Machine-learning estimates, not calculations

{"compound": "P-4m2 HgCdTe2(100) [zincblende (110)] on P2/c MgWO4(010)", "method": "surrogate r2SCAN+rVV10", "work of separation per unit area [J m-2]": 0.25}
{"compound": "iron(110) bonded to B-terminated hafnium diboride (0001)", "method": "surrogate r2SCAN+rVV10", "remark": "this method has passed no lab check, and failed one on pairs that react", "interface separation energy [J m-2]": 5.1}
{"compound": "scandium monosilicide (010) [Cmcm]/actinium dihydride (111) [Fm-3m] interface", "method": "surrogate r2SCAN+rVV10", "work of separation per unit area [J m-2]": 1.44}
{"compound": "copper(111) bonded to calcium fluoride (110)", "method": "surrogate r2SCAN+rVV10", "remark": "this method failed a lab check: a work of adhesion's change between two substrates", "interface separation energy [J m-2]": 0.52}